Machine-learning estimates, not calculations

When the 1NN complex of Zr on the C sublattice with the N_i defect in C [Fd-3m] is calculated with ML-HSE06, the charge-neutral pair binding energy is 1.26 eV.
When a Te atom occupying an O site beside substitutional Nb on the Ti sublattice in anatase TiO2 is calculated with estimated HSE06 (remark: shallow levels aren't counted), the transition level above valence band (+3/+1) is 1.92 eV.